Surrogate-model predictions

When a monoclinic AlGa3N4(010) [wurtzite (11-20)]/cubic K3OI(100) stack is calculated with ML-estimated r2SCAN+rVV10, the work of separation is 1.83 J/m². When a cubic Ag(110)/tetragonal Ta2Se(001) stack is calculated with ML-estimated r2SCAN+rVV10, the work of separation is 0.88 J/m². We ran ML-estimated r2SCAN+rVV10 on Zr(0001)/ScN(001) (remark: this method failed its lab check) and found that its work of separation is 2.27 J/m². We ran ML-estimated r2SCAN+rVV10 on a cubic Co2MnSi(110)/hexagonal YB2(10-11) stack and found that its work of separation is 2.88 J/m². When a rhombohedral NaYS2(0001)/trigonal MgAl2C2(0001) stack is calculated with ML-estimated r2SCAN+rVV10, the work of separation is 0.3 J/m². We ran ML-estimated r2SCAN+rVV10 on a cubic BaSnO3(110)/hexagonal InGaO3(11-20) stack and found that its work of separation is 1.78 J/m². We ran ML-estimated r2SCAN+rVV10 on Ni(001)/Sc-terminated ScB2(0001) (remark: this method has passed no lab check, and failed one on pairs that react) and found that its work of separation is 4.49 J/m². When a hexagonal Ti5Si3(10-10)/cubic Pb(111) stack is calculated with ML-estimated r2SCAN+rVV10, the work of separation is 2.32 J/m². When a cubic LaPd3(110)/rhombohedral Ba3Nb2O8(0001) stack is calculated with ML-estimated r2SCAN+rVV10 (remark: this method failed a lab check: work of separation), the work of separation is 1.01 J/m². We ran ML-estimated r2SCAN+rVV10 on a cubic Pd3Sn(100)/tetragonal LaOF(100) stack (remark: this method failed a lab check: work of separation) and found that its work of separation is 0.94 J/m². When an orthorhombic Pd3S(110)/cubic TmTl(111) stack is calculated with ML-estimated r2SCAN+rVV10, the work of separation is 3.67 J/m². We ran ML-estimated r2SCAN+rVV10 on a cubic TbHg(110)/orthorhombic Sr2Sn(100) stack (remark: this method failed a lab check: work of separation) and found that its work of separation is 1.25 J/m².